Surrogate-model predictions

At the estimated r2SCAN+rVV10 level, a film of CdI2-type PdTe$_{2}$ (0001) on rhombohedral Pt$_{3}$Te$_{4}$ (0001) shows a work of separation of 0.67 J/m2. According to estimated r2SCAN+rVV10, a film of orthorhombic NdBO$_{3}$ (100) on cubic BeSe (100) has a work of separation of 1.19 J/m2. According to estimated r2SCAN+rVV10, a film of tetragonal CoPt (001) on orthorhombic LaRh (001) has a work of separation of 3.46 J/m2. At the estimated r2SCAN+rVV10 level, CuAu (101)/OsO$_{2}$ (101) (remark: this method has passed no lab check, and failed one on pairs that react) shows a work of separation of 1.62 J/m2. According to estimated r2SCAN+rVV10, a film of face-centered cubic Al (110) on orthorhombic ZnCl$_{2}$ (100) (remark: this method failed a lab check: work of separation) has a work of separation of 0.74 J/m2. According to estimated r2SCAN+rVV10, a film of cubic HfO$_{2}$ (111) on tetragonal Cs$_{2}$HgO$_{2}$ (110) has a work of separation of 0.76 J/m2. According to estimated r2SCAN+rVV10, a film of t-HfO$_{2}$ (001) on B3 BeTe (100) has a work of separation of 1.13 J/m2. According to estimated r2SCAN+rVV10, I4/mmm VNi3(001) on Fd-3m ZnAl2O4(100) (remark: this method failed a lab check: work of separation) has a work of separation of 3.01 J/m2.